Machine-learning estimates, not calculations

Within ML-r²SCAN+rVV10, Pnma Ca2Ge(011) on Ama2 Sr2GeSe4(100) is found to have an ideal work of separation of 1.38 J m⁻².
B-terminated W2B(001) covered by Al(111) was studied in ML-r²SCAN+rVV10 (remark: this method has passed no lab check, and failed one on pairs that react), where its ideal work of separation equals 2.97 J m⁻².
Within ML-r²SCAN+rVV10, antifluorite Rh2P(111) deposited on TaN(10-10) (P-62m) is found to have an ideal work of separation of 3.34 J m⁻².
Within ML-r²SCAN+rVV10, Pm-3m NdB6(111) on P213 PtAl(111) is found to have an ideal work of separation of 2.47 J m⁻².